compound & space group & theory & imaginary part of the dielectric constant due to interband transitions at 0.5 eV \\
\hline
Ca$_3$Y$_3$ZnIn$_4$C & P4/mmm, tetragonal & ML-DFT-r2SCAN & 39 \\
HfZn2Al3 & Cmmm & ML-DFT-r2SCAN & 32 \\
Te46PdRu14Au7 & P-31m & ML-r2SCAN+rVV10 & 24 \\
LaScAs & I4/mmm, tetragonal & ML-DFT-r2SCAN & 35 \\
In$_3$Li$_4$ & Immm, orthorhombic & ML-DFT-r2SCAN & 20 \\
TiMn$_2$Rh$_9$ & P4/mmm, tetragonal & ML-DFT-r2SCAN & 148 \\
Mn8Cu2Pd9S22 & C2 & ML-DFT-r2SCAN & 25 \\
Li$_2$Ni$_2$Ga$_3$ & Imm2, orthorhombic & ML-DFT-r2SCAN & 59 \\